ML estimates for materials that may not exist.

crystal  symmetry  functional  estimated lowest direct bandgap [eV]
Cs3LaP2S8  P21  ML-HSE06 hybrid DFT  3.36
KCaNb₂O₆F  Ima2, no. 46  ML-r2SCAN meta-GGA  3.36
KScBr₄  P2₁/c, no. 14  ML-HSE06 hybrid DFT  4.47
Cs3BaCa2H9  P-3m1  ML-r2SCAN meta-GGA  3.23
Na3Sr9SbAuO16  P31m  ML-r2SCAN meta-GGA  0.48
BaSrAuAs  F4̄3m, no. 216  ML-HSE06 hybrid DFT  1.15
KGaSe₂  Pbca, no. 61  ML-HSE06 hybrid DFT  3.09
Ba2Sc3Fe3Ni2O13  I-43m  ML-HSE06 hybrid DFT  3.51